{"formula": "aluminum containing dissolved gold at 450 kelvin", "xc": "ML-DFT-r2SCAN", "free energy change per solute atom on segregation from the bulk to grain boundaries [eV]": -0.5}
{"formula": "Ni₂GaSi", "sg": "No. 11", "case": "neutral silicon vacancy, Si-rich chemical potentials", "xc": "ML-DFT-r2SCAN", "formation energy E_f [eV]": 2.3}
{"formula": "Rh(100) contact to monolayer Bi₂Se₃", "xc": "ML-r2SCAN+rVV10 with HSE06 band edges", "remark": "this method failed a lab check", "n-type Schottky barrier [eV]": -0.5}
{"formula": "Ba₄La₂Sn₃Pd₃", "sg": "No. 160", "xc": "ML-DFT-r2SCAN", "estimated energy band gap [eV]": 0.0}
{"formula": "Pd(111)/CaTiO₃(100) (orthorhombic perovskite structure)", "xc": "ML-r2SCAN+rVV10", "remark": "this method failed a lab check", "interface separation energy [J m-2]": 1.1}
{"formula": "Nb₄CoNi", "sg": "No. 124", "xc": "ML-DFT-r2SCAN", "E_form [eV per atom]": -0.1}
{"formula": "Al₇Ge₃₃", "sg": "No. 166", "xc": "ML-DFT-r2SCAN", "estimated energy band gap [eV]": 0.0}
{"formula": "ZnBe₃O₄", "sg": "No. 12", "xc": "ML-DFT-r2SCAN", "estimated energy band gap [eV]": 4.5}
{"formula": "InSb/AlP on GaP(001)", "xc": "ML-HSE06+SOC", "remark": "this method failed a lab check", "band offset VBM(InSb) − VBM(AlP) [eV]": 2.5}
{"formula": "Sr₄Sb₃ (211) surface", "sg": "No. 220", "xc": "ML-DFT-r2SCAN", "specific surface energy [J m-2]": 0.6}
{"formula": "NaPb₂OsO₆", "sg": "No. 14", "xc": "ML-DFT-r2SCAN", "shear modulus G [GPa]": 40}
{"formula": "La₃Ti₂Mo₂N₉", "sg": "No. 149", "xc": "ML-DFT-r2SCAN", "electronic contribution to the dielectric constant from r2SCAN": 12}